Estimates for ideal, clean interfaces

YB6(111)/Ti(0001) interface by ML-estimated r2SCAN+rVV10 → work of separation 4.24 J/m²
Pa(110)/TaN(10-10) [P-6m2] interface by ML-estimated r2SCAN+rVV10 → work of separation 4.07 J/m²
Ni3Sn4(100)/Y3Ge4(001) interface by ML-estimated r2SCAN+rVV10 → work of separation 2.64 J/m²
F-43m ZnSe(110) on Fm-3m Na2S(111) by ML-estimated r2SCAN+rVV10 → work of separation 0.29 J/m²
ZrGe2(021)/LaRh2(110) interface by ML-estimated r2SCAN+rVV10 → work of separation 3.08 J/m²
SrPd2(100)/ScVO4(101) interface by ML-estimated r2SCAN+rVV10 (remark: this method failed a lab check: work of separation) → work of separation 1.77 J/m²
Mo5Si3(110)/TaSi2(10-10) interface by ML-estimated r2SCAN+rVV10 → work of separation 3.9 J/m²
P-3m1 ZrS2(0001) on P42/mmc PtS(110) by ML-estimated r2SCAN+rVV10 → work of separation 0.61 J/m²
TiGe2(111)/Sr2NI(10-14) interface by ML-estimated r2SCAN+rVV10 (remark: this method failed a lab check: work of separation) → work of separation 0.98 J/m²
AuSn(0001)/CoSi2(110) interface by ML-estimated r2SCAN+rVV10 → work of separation 2.3 J/m²
Ag(111)/NbSi2(0001) interface by ML-estimated r2SCAN+rVV10 (remark: this method has passed no lab check, and failed one on pairs that react) → work of separation 2.25 J/m²
Pm-3m LaPd3(100) on Fm-3m Al(100) by ML-estimated r2SCAN+rVV10 → work of separation 3.84 J/m²
Ca(001)/Ta-terminated ε-TaN-structured TaN(0001) interface by ML-estimated r2SCAN+rVV10 (remark: this method has passed no lab check, and failed one on pairs that react) → work of separation 2.88 J/m²
Tb(0001)/Sr2PdO3(001) interface by ML-estimated r2SCAN+rVV10 (remark: this method failed a lab check: work of separation) → work of separation 1.86 J/m²
VTc(100)/Ta2Ni(101) interface by ML-estimated r2SCAN+rVV10 → work of separation 5.69 J/m²
β-Co(110)/cubic C(111) interface by ML-estimated r2SCAN+rVV10 (remark: this method failed a lab check: work of separation) → work of separation 4.21 J/m²